However they are worded, all statements below give machine-learned estimates of the named method's results, not calculations or measurements. Some random noise has been added.

In the ML-r2SCAN+rVV10 description of the molybdenum(110)/baddeleyite-structured hafnium oxide (111) boundary decorated with 6.2 H atoms per square nanometre (remark: this method failed a lab check: a work of adhesion's change between two substrates), the separation energy per unit area (after relaxation, impurity kept on the side that minimizes the energy) is 1.3 J m⁻².
According to ML-r2SCAN+rVV10, the relaxed separation work for osmium(0001) deposited over S at an areal density of 12.3 nm^-2 on nickel germanide (111) (remark: this method has passed no lab check, and failed one on pairs that react) equals about 0.8 J m⁻².
The work of separation (relaxed separated slabs minus the joined interface, per unit area, with the impurity on its preferred side) obtained with ML-r2SCAN+rVV10 for the CuAu(101)/Ru-terminated ruthenium monosilicide (111) interface with F impurities at 2.9e14 cm⁻² (remark: this method has passed no lab check, and failed one on pairs that react) is 2.1 J m⁻².
According to ML-r2SCAN+rVV10, the separation energy per unit area (after relaxation, impurity kept on the side that minimizes the energy) for tungsten disilicide (101) covered first with 4.6 atoms/nm² of S and then with CuAu(101) (remark: this method has passed no lab check, and failed one on pairs that react) equals 1.4 J m⁻².
The entry for aluminum(111) on strontium fluoride (110) with 2/3 ML of B between them (remark: not checked against measurements) records the ML-r2SCAN work of separation as 0.39 J m⁻².
The ML-r2SCAN+rVV10 result for the work of separation of the palladium(111)/polar orthorhombic hafnia-structured hafnium oxide (110) boundary decorated with a sheet density of 4.1e14 H atoms per cm² (remark: this method failed a lab check: a work of adhesion's change between two substrates) is 1.7 J m⁻².
The ML-r2SCAN functional places the relaxed separation work (lower of the values for leaving the impurity on the film or on the substrate) for the titanium nitride (001)-on-nickel germanide (210) interface carrying Cr at an areal density of 6.0 nm^-2 (remark: not checked against measurements) at 1.88 J m⁻².
In this work, the relaxed work of separation (cost per unit area of detaching the film, with the impurity on the more favourable face) for tin(100) bonded to osmium diboride (210) with 5.0 atoms of F per square nanometre in between (remark: not checked against measurements) at the ML-r2SCAN level is 0.93 J m⁻².
This section concerns the rhenium(0001)/molybdenum dioxide (010) interface with an amount of S equivalent to 0.38 ML (remark: not checked against measurements), whose relaxed separation energy per unit area in ML-r2SCAN is about 0.02 J m⁻².
With the ML-r2SCAN+rVV10 functional, the interfacial work of separation (both surfaces relaxed, impurity retained by the one that binds it more strongly) for platinum(111) on zinc oxide (11-20) with 2.3e14 atoms/cm² of C where the two meet (remark: this method failed a lab check: a work of adhesion's change between two substrates) works out to 2.0 J m⁻².
